At the ML-r2SCAN level, Co4V(010) surface [Fmmm] shows a work function Φ of 4.61 eV. At the ML-r²SCAN+rVV10 with HSE06 band edges level, Fm-3m NaCl(100) on R-3m CuRhO2(10-14), fit 2 shows a hole barrier from NaCl into CuRhO2 of -2.63 eV. According to ML-r²SCAN+rVV10, P4/mmm TiAl(110) on P42/mmc PtS(110), fit 3 (remark: this method failed a lab check) has a separation work of 2.85 J m⁻². At the ML-HSE06 level, amorphous 81.7SiO2-14.8Al2O3-3.6La2O3 (mol%) (remark: a learned potential made the glass) shows an estimated electronic band gap taking tail states into account of 5.75 eV. At the ML-r²SCAN+rVV10 level, the Ba2ZrS4(001) [I4/mmm]/TaN(100) [Fm-3m] interface (remark: this method failed a lab check) shows a separation work of 0.95 J m⁻². According to ML-r²SCAN+rVV10 and PBEsol, GdLiSe2 [R-3m] has an ε(0) of 20.7. At the ML-r²SCAN+U, with HSE06's ε∞ level, In2Pd2O7 [Fd-3m] shows an ε(0) of 14.2. According to ML-r²SCAN+rVV10, monolayer α-In2Se3 (octahedral In down) on a Sn(100) electrode has a work of separation without relaxation of 0.46 J m⁻². According to ML-HSE06 + SOC, In0.3125Ga0.6875As/In0.375Al0.625As0.5P0.5 on GaAs(110) (remark: this method failed a lab check) has a hole barrier from In0.3125Ga0.6875As into In0.375Al0.625As0.5P0.5 of 0.64 eV. According to ML-r2SCAN, a neutral Re vacancy in ReCr [Pm-3m] (Re-rich) has an energy of formation of 2.22 eV. At the ML-r2SCAN level, a neutral N vacancy in Ti2GeN [Cmcm] (N-rich) shows an energy of formation of 3.72 eV. At the ML-HSE06 level, the (100) surface of BaAlO(PO4) [Pnma] (from the bulk band edges) shows an E_vac − E_VBM of 6.98 eV. At the ML-RPBE level, LuTe4Ga8(100) surface [I4/mmm] shows a ΔE_N (RPBE) of 0.23 eV. According to ML-r2SCAN, Ta3Ga7Ag2Hg4 [Aem2] has a modulus of rigidity of 35.5 GPa. According to ML-r2SCAN, Sc6Rh5Zn [Immm] has a compression modulus of 135 GPa. At the ML-r²SCAN+rVV10 level, amorphous Ge22Si53Te25 (remark: a learned potential made the glass) shows a dens. of 4.12 g/cc. At the ML-r2SCAN level, Pt3Ir [P4/mbm] shows a compression modulus of 292 GPa. According to ML-r²SCAN with HSE06 band edges, a film of ZrW2 on BP(110) (remark: this method failed a lab check) has a barrier height ΦBn of 1.14 eV. At the ML-r2SCAN level, amorphous SiO2/HfO2 with a mixed-oxide dipole layer (50% V, 50% Zr) (remark: a learned potential made the glass; this method failed a lab check; the HfO2 is largely crystalline) shows a threshold voltage shift of -0.164 V. According to ML-r²SCAN+rVV10, the Zr(10-11) [P63/mmc]/Cr3Si(100) [Pm-3n] interface (remark: this method failed a lab check) has a separation work of 4.52 J m⁻². At the ML-r²SCAN with hybrid band edges level, amorphous Nb1O1.52N0.65 on InP (remark: a learned potential made the glass; this method failed a lab check) shows a conduction band offset (Nb1O1.52N0.65 minus InP) of 0.83 eV. According to an ML model of a dielectric-dependent hybrid + SOC, the β-AlGaO3/β-Al1.5In0.25Ga0.25O3 interface grown on β-Al1.5Ga0.5O3(010) (remark: this method failed a lab check) has an electron barrier from β-AlGaO3 into β-Al1.5In0.25Ga0.25O3 of -0.22 eV. At the ML-r2SCAN level, Nb16CuBa7O48 [C2/m] shows a ΔEf of -3.02 eV per atom. According to ML-r2SCAN, Ga2Ir(102) surface [Pnma] has a γ_surf of 1.33 J m⁻².